Estimates, from a fitted model

ML-estimated electronic dielectric constant
ReBr4, 5.3
Sr3Si2O7, 2.80
Al0.89In0.11N, 4.36
K2LaPSb2Zn2, 9.7
Be3As2Na4O10, 2.54
AlTe, 7.8
ScIrS3, 10.2
Pr4S3O4, 5.7
KSrAs (P-62m), 6.6
MgTl2Te5Hg3, 11.9
Lu2Ru2O7, 6.8
LaInSe3, 8.7
BaSr2Sb2, 7.2
Ba2Ca3Fe4O17Ti3, 5.3
Rb2HgI2Br2, 3.34
Gd2NbCrO7, 4.85
Ag6S2Se5Si2, 6.7
Rb2Sn3CO9, 3.09
RbCrTe2, 8.6
Si0.8Ge0.2Te, 16.0
K0.94Rb0.06Cl, 2.18
KAlS2, 3.63
K0.8Na0.2F, 1.85
LiNiCl3 (Pm-3m), 3.17
LaBiTeSe2, 17.4
Cu2CdSnS2.02Se1.98 (I-4), 8.2
KDy6Zr6Sb3O26, 4.30
Al0.64La0.104Sc0.026Ga0.23N, 4.81
TbTiVO6, 4.61
TeBa2O5, 3.71
Ba2Mg2Fe12S22, 8.7
SmHo6Ge6As3O30, 3.46